Machine-learning estimates, not calculations

Within estimated r2SCAN, P hopping via vacancies in Al2O3 (R-3c) (corundum, on O's site, paired with a vacancy of O, charge -1) is found to have a migration barrier of 4.84 eV.
The Ge_Ca-V_Ca pair carrying total charge -2 in CaF2 (Fm-3m) (fluorite-type) was studied in ML-estimated r2SCAN, where its diffusion barrier equals 1.75 eV.
Substitutional Re on the Zn sublattice diffusing with a Zn vacancy [0] in ZnS (F-43m) (zinc-blende) was studied in ML-HSE06, where its migration barrier equals 1.95 eV.
Within ML-predicted r2SCAN, Hf_C bound to a nearest-neighbour C vacancy carrying total charge 0 in C (Fd-3m) (diamond-cubic) is found to have a migration barrier of 8.98 eV.